ML estimates for known or invented materials.

crystal  space group  case  functional  result
AgBa₂ScS₄  #31  carriers: holes  ML-HSE06 with spin-orbit coupling where it matters, averaged at 300 K, over all directions  average hole effective mass (HSE06) 1.77 m₀
SrZnZr₂N₄  #63  -  ML-r2SCAN meta-GGA  effective hole mass 0.91 m₀
ZnSc₂O₄  #156  -  ML-r2SCAN+U  effective hole mass 2.92 m₀
BaZnOS  #156  -  ML-r2SCAN meta-GGA  effective hole mass 1.17 m₀
CrSiS₃  #148  -  ML-r2SCAN+rVV10  effective hole mass 2.33 m₀
Cs₁₀V₅Te₉S₆  #29  -  ML-r2SCAN meta-GGA  effective hole mass 15.2 m₀
CaSeSF₁₀  #1  -  ML-r2SCAN+rVV10  effective hole mass 12.8 m₀
Ca₆N₂Te₃  #167  -  ML-r2SCAN+rVV10  effective hole mass 0.63 m₀
Cu4VSe4  I-42m  -  ML-r2SCAN meta-GGA  effective hole mass 1.52 m₀
RaSnO₃  #15  -  ML-r2SCAN meta-GGA  effective hole mass 4.6 m₀
Mg3SeTe2  Cc  -  ML-r2SCAN meta-GGA  effective hole mass 1.18 m₀
HfTiPd₂Sn₂  #6  -  ML-r2SCAN meta-GGA  effective hole mass 0.99 m₀
AgMnTaO4  Pnma  -  ML-r2SCAN+U  effective hole mass 6.4 m₀
C₆H₁₅F₄AsSe  #2  -  ML-r2SCAN+rVV10  effective hole mass 6.8 m₀
MnCdFe₂Pd₂Cl₁₂  #1  -  ML-r2SCAN+rVV10  effective hole mass 9.7 m₀
Zr3InSiAs6S19  P-1  -  ML-r2SCAN+rVV10  effective hole mass 4.8 m₀
Ga₃Ag₃B₂At₁₂Ru  #82  -  ML-r2SCAN+rVV10  effective hole mass 2.62 m₀
NaLi₂AsS₄  #121  -  ML-r2SCAN meta-GGA  effective hole mass 1.56 m₀
Co₄Ag₄SnPd₃O₁₆  #15  -  ML-r2SCAN+U+rVV10  effective hole mass 4.0 m₀
AlTeO₃  #11  -  ML-r2SCAN+U  effective hole mass 1.09 m₀
ZnBe₇O₈  #14  -  ML-r2SCAN meta-GGA  effective hole mass 2.42 m₀
Cs₂Ag₂PdBr₆  #12  -  ML-r2SCAN+rVV10  effective hole mass 1.90 m₀
Sr2CeMnO6  P21/c  -  ML-r2SCAN+U  effective hole mass 3.5 m₀
Zr₁₁TiV₄O₃₀  #148  -  ML-r2SCAN+U  effective hole mass 24.2 m₀
CdCrF₆  #148  -  ML-r2SCAN+U  effective hole mass 8.8 m₀
H₅TiO₅  #12  -  ML-r2SCAN+U  effective hole mass 6.1 m₀
Ba2H18Se17S17Br8  P-1  -  ML-r2SCAN+rVV10  effective hole mass 3.9 m₀
Sc2Mo3O12  Ia-3d  -  ML-r2SCAN meta-GGA  effective hole mass 9.4 m₀
SrCa₃AuF₁₂  #2  -  ML-r2SCAN meta-GGA  effective hole mass 23.0 m₀
K₄HgF₆  #167  -  ML-r2SCAN meta-GGA  effective hole mass 14.9 m₀
NaLiCa2F6  C2/c  -  ML-r2SCAN meta-GGA  effective hole mass 10.4 m₀
Cs₂Cu₂HfSe₄  #12  -  ML-r2SCAN meta-GGA  effective hole mass 0.71 m₀